Estimates, from a fitted model

For each compound: ML-estimated elastic stiffness c_11 [GPa]; ML-estimated incompressibility [GPa]
RhAs0.94Ta0.06O4 is 199, 100
BaICl3F10 is 19.2, 14
CaTlF3 is 94, 49
Mn3Ga0.02Al1.98Si3O12 is 312, 180
Ru0.44Rh0.56 is 501, 290
Ni0.78Mg0.22O is 325, 180
IGdO is 104, 38
Te0.4S0.6 is 22.3, 16
hexagonal Ir3TbGe2 (space group P6/mmm, No. 191) is 321, 200
Ge0.04Sn0.96 is 69, 49
ZrI0.01Br2.86 is 32.8, 16
Ga0.2Sb0.8 is 77, 45
Mg0.8Mn0.2O2H2 is 128, 52
Ge6Fe7 (space group R-3m) is 220, 140
FeGaMn is 170, 100
Na0.91B5.09 is 345, 130